BaCa2(O2)3 (space group P-1, No. 2), V_Ba center; ML-r²SCAN with HSE06 band edges (remark: further charges may be stable); transition level ε(0/−) measured from the VBM: 1.01 eV
Si-La-O glass (cation ratio Si:La = 83:17); ML-r2SCAN (remark: a learned potential made the glass); estimated electronic gap counting tail states: 4.55 eV
Ra2GdPO6 (space group P-1, No. 2); ML-HSE06; estimated band-gap energy: 5.78 eV
YMg14Ni (space group Amm2), (013) surface; ML-r2SCAN; E_surf: 0.79 J/m2